Surrogate-model predictions

Task: estimate the estimated r2SCAN+rVV10 result for hexagonal TaSi$_2$(0001)/cubic Ag(111).
Answer: W$_{sep}$ 2.5 J m⁻²